Neural-network predictions (not first-principles results):

When Mn incorporated on the Cd sublattice in CdBi2O6 [P-31m] is calculated with ML-DD-RSH-CAM (remark: further charges may be stable), the transition level above valence band (0/-1) is 3.1 eV.
When Rb2Li2HgMn5Te8 [Pba2] is calculated with ML-HSE06, the estimated band gap is 2.1 eV.